Estimated by a model fitted to DFT

anatase titania, N on the O site paired with the Cu interstitial by estimated HSE06 (remark: shallow levels aren't counted) -> E(7+/6+) - E_VBM 1.26 eV
monoclinic zirconium oxide [P2₁/c], Sn on the Zr site paired with the Cl interstitial by estimated HSE06 (remark: shallow levels aren't counted) -> E(+/0) - E_VBM 2.38 eV
monoclinic gallia, Cl on the O site paired with W on the Ga site by ML-predicted HSE06 (remark: shallow levels aren't counted) -> E(2+/+) - E_VBM 2.95 eV
quartz (silicon dioxide) [P3₂21], Sb on the Si site paired with interstitial O by ML-predicted HSE06 (remark: shallow levels aren't counted) -> E(+/0) - E_VBM 2.07 eV
ordered Hf₀.₅Zr₀.₅O₂ [Pc], La on the Hf site paired with Ti on the Zr site, modeled as an ordered alloy by ML-estimated HSE06 (remark: shallow levels aren't counted) -> E(0/−) - E_VBM 0.84 eV
ZrSiO4 [I41/amd], La on Zr's site next to Nb on Zr's site by estimated HSE06 (remark: shallow levels aren't counted) -> E(−/2−) - E_VBM 5.85 eV
diamond-cubic germanium [Fd-3m], substitutional Cd paired with the C interstitial by surrogate HSE06 (remark: shallow levels aren't counted) -> E(0/−) - E_VBM 0.21 eV
m-hafnium dioxide, Y on the Hf site paired with the Li interstitial by ML-HSE06 (remark: shallow levels aren't counted) -> E(−/2−) - E_VBM 5.6 eV
4H-carborundum [P6₃mc], Cl on the C site paired with O on the C site by estimated HSE06 (remark: shallow levels aren't counted) -> E(2+/+) - E_VBM 2.06 eV
wurtzite aluminium nitride [P6₃mc], As on the N site paired with the H interstitial by surrogate HSE06 (remark: shallow levels aren't counted) -> E(2+/+) - E_VBM 0.51 eV
zincblende Si₀.₅Ge₀.₅ [F-43m], Ru on the Si site paired with S on the Si site, modeled as an ordered alloy by estimated HSE06 (remark: shallow levels aren't counted) -> E(2+/+) - E_VBM 0.36 eV
ZB indium(III) phosphide, Ta on the In site paired with the vanadium interstitial by ML-estimated HSE06 (remark: shallow levels aren't counted) -> E(+/0) - E_VBM 1.21 eV
wurtzite beryllia, Zr on the Be site paired with the K interstitial by ML-HSE06 (remark: shallow levels aren't counted) -> E(−/2−) - E_VBM 8.64 eV
zincblende aluminium arsenide [F-43m], Be on the Al site paired with Li on the Al site by ML-HSE06 (remark: shallow levels aren't counted) -> E(2−/3−) - E_VBM 1.26 eV
B4 zinc(II) oxide, vanadium interstitial paired with interstitial Zn by estimated HSE06 (remark: shallow levels aren't counted) -> E(2+/+) - E_VBM 2.19 eV
sinoite (disilicon dinitride oxide), Ca on the Si site paired with the Be interstitial by surrogate HSE06 (remark: shallow levels aren't counted) -> E(2+/+) - E_VBM 0.08 eV